Estimates, from a fitted model

Columns: ML-estimated highest optical phonon frequency [cm-1]; ML-estimated hardness H [gigapascals]
CoCa2Ge3 300 5.1
TaAlRb4Ge2F20 760 1.92
F2 1100 0.52
SrGeS3 440 2.50
CrI2O6 860 3.91
Pb0.13Sn0.87Te 51 0.51
lead nickel tungstate 830 5.3
Mg2As1.4P0.6O7 1100 6.7
AuLiN2 1200 2.93
HfZr6O5 510 10.5
Mg3SeO6 850 8.4
K2Hg3S3.8O0.2 400 0.96
NW12 430 9.3
Mn3CaTe7 200 1.73
HgFe2S4 390 1.69
KBr0.98Cl0.02 120 0.068